ZrRh3 deposited on BeTe (001) by ML-r²SCAN with HSE06 band edges (remark: this method failed a lab check) -> electron barrier 1.9 eV
La2Sn5 deposited on CdZnTe2 (001) by ML-r²SCAN with HSE06 band edges (remark: this method failed a lab check) -> electron barrier 0.2 eV
VP deposited on InAlP2 (001) by ML-r²SCAN with HSE06 band edges (remark: this method failed a lab check) -> electron barrier 1.2 eV
WGe2 deposited on β-Ga2O3 (100) by ML-r²SCAN with HSE06 band edges (remark: this method failed a lab check) -> electron barrier 0.9 eV
W5Si3 deposited on GaN (000-1) by ML-r²SCAN with HSE06 band edges (remark: this method failed a lab check) -> electron barrier 0.3 eV
Lu3Si5 deposited on β-Ga2O3 (-201) by ML-r²SCAN with HSE06 band edges (remark: this method failed a lab check) -> electron barrier -0.4 eV
Sn deposited on N-terminated diamond (001) by ML-r²SCAN with HSE06 band edges (remark: this method failed a lab check) -> electron barrier 3.4 eV
Pt3Sn on BAs(001) by ML-r²SCAN with HSE06 band edges (remark: this method failed a lab check) -> electron barrier 1.3 eV
LaPd5 on Si(001), with segregated Pd by ML-r²SCAN with HSE06 band edges (remark: this method failed a lab check) -> electron barrier 0.6 eV
MoB deposited on H-terminated diamond (110) by ML-r²SCAN with HSE06 band edges (remark: this method failed a lab check) -> electron barrier 4.9 eV
TaNi2 deposited on ZnO (0001) by ML-r²SCAN with HSE06 band edges (remark: this method failed a lab check) -> electron barrier -0.8 eV
YCu2 on AlN(000-1) by ML-r²SCAN with HSE06 band edges (remark: this method failed a lab check) -> electron barrier 2.4 eV
VRh deposited on AlAs (001) by ML-r²SCAN with HSE06 band edges (remark: this method failed a lab check) -> electron barrier 0.9 eV
Sc3RuC4 deposited on AlGaAs2 (110) by ML-r²SCAN with HSE06 band edges (remark: this method failed a lab check) -> electron barrier 0.7 eV
TiH2 deposited on Ge (110) by ML-r²SCAN with HSE06 band edges (remark: this method failed a lab check) -> electron barrier 0.5 eV
Fe2P deposited on SiGe (110) by ML-r²SCAN with HSE06 band edges (remark: this method failed a lab check) -> electron barrier 0.6 eV